* cubic Ag₃NbS₄ (P4̄3m), P incorporated on the S sublattice, in the growth limit that most favours this defect: ML-r2SCAN+rVV10 with HSE06 band edges (remark: further charges may be stable) defect formation energy at mid-gap 2.26 eV
* cubic ruthenium monosilicide (RuSi) (P2₁3), P interstitial defect, in the growth limit that most favours this defect: ML-r2SCAN with HSE06 band edges (remark: further charges may be stable) defect formation energy at mid-gap 4.01 eV
* trigonal CdHoLiP₂ (P3m1), Si incorporated on the P sublattice: an ML model of the study of a defect (r2SCAN+rVV10, against HSE06's band edges) (remark: further charges may be stable) formation energy of the defect with the Fermi level at mid-gap, under growth conditions that favour it 1.02 eV
* monoclinic Cl₁₆H₂PdRaSr₃Tl (P2₁/m), N interstitial defect: an ML model of the study of a defect (r2SCAN+rVV10, against HSE06's band edges) (remark: further charges may be stable) formation energy of the defect with the Fermi level at mid-gap, under growth conditions that favour it 3.50 eV
* tetragonal Al₄OSeSn₂ (I4̄), F incorporated on the Se sublattice, in the growth limit that most favours this defect: ML-r2SCAN with HSE06 band edges (remark: further charges may be stable) defect formation energy at mid-gap 1.44 eV
* tetragonal AlBBaTe₄ (P4/nbm), B vacancy, in the growth limit that most favours this defect: ML-r2SCAN+rVV10 with HSE06 band edges (remark: further charges may be stable) defect formation energy at mid-gap 1.54 eV
* monoclinic Ge₂SeTe (Pm), H interstitial defect: an ML model of the study of a defect (r2SCAN+rVV10, against HSE06's band edges) (remark: further charges may be stable) formation energy of the defect with the Fermi level at mid-gap, under growth conditions that favour it 1.33 eV
* orthorhombic C2S (Ca₂SiO₄) (Pnma), F incorporated on the O sublattice, in the growth limit that most favours this defect: ML-r2SCAN with HSE06 band edges (remark: further charges may be stable) defect formation energy at mid-gap 0.09 eV